ML-r2SCAN+rVV10 predicts that C16H12Cl4N2O2 (C2/c) has an electron density of states mass of 6 m_e.
ML-r2SCAN+rVV10 predicts that Ba6Sb3As (P21/c) has an electron density of states mass of 0.3 m_e.
ML-r2SCAN+rVV10 gives CaMgPBr (R-3m) an electron density of states mass of 1.5 m_e.
ML-r2SCAN+rVV10 gives KLi2BiCl6 (R-3) an electron density of states mass of 2.5 m_e.
ML-r2SCAN+rVV10 gives ScAlN2 (P6_3mc) an electron density of states mass of 3 m_e.
ML-r2SCAN gives Y2TlSbO7 (P-4) an electron density of states mass of 0.4 m_e.
ML-r2SCAN predicts that NaRa2RhO4 (Cmmm) has an electron density of states mass of 6 m_e.
ML-r2SCAN+U predicts that MnSiF6·6H2O (P-3) has an electron density of states mass of 0.5 m_e.
ML-r2SCAN+rVV10 predicts that Zr3Nb2Zn10F40 (C2/m) has an electron density of states mass of 14 m_e.
ML-r2SCAN+rVV10 gives SrCaS2 (R-3m) an electron density of states mass of 1.2 m_e.
ML-r2SCAN+U gives Te2MoO4 (P4_122) an electron density of states mass of 2.4 m_e.
ML-r2SCAN predicts that Er2C2O7 (C2/m) has an electron density of states mass of 1.6 m_e.
ML-r2SCAN+U predicts that Cs2AgReBr8 (P2_1/c) has an electron density of states mass of 3 m_e.
ML-r2SCAN+rVV10 predicts that Cs3Y2Mg3ScS9 (R3m) has an electron density of states mass of 1.3 m_e.
ML-r2SCAN predicts that TlCaReO5 (Cmcm) has an electron density of states mass of 3 m_e.
ML-r2SCAN predicts that CaY2PN4F (I4/mcm) has an electron density of states mass of 1.0 m_e.